A fitted model's guesses for known or invented materials (not simulated directly)

ML-DFT (r2SCAN) run on Dy2Ir3Al (space group R-3m) finished: ε2 at 2 eV excluding the intraband (Drude) term = 22.3
ML-DFT (r2SCAN) run on Ca11Ti3AsHO20 (space group P-1) finished: vibrational free energy at 298 K = 43 meV per atom
ML-DFT (r2SCAN) run on ZrNi2GeC (space group P4mm) finished: magnitude of the spin polarization at the Fermi level = 3.7 %
ML-DFT (r2SCAN) run on Er2Pd3Au5 (space group Cmc2_1) finished: ρ_calc = 15.1 g/cc